Machine-learning estimates for real and hypothetical materials (not calculations):

ML-r2SCAN meta-GGA predicts that HfGe deposited on indium arsenide (110) has an interfacial energy σ of 0.63 J/m2.
ML-r2SCAN+rVV10 predicts that Ca$_2$(CH$_2$O$_2$N)(ScO$_3$) (#40) (remark: without LO-TO splitting) has a highest-frequency Γ mode without LO–TO splitting of 3665 cm^-1.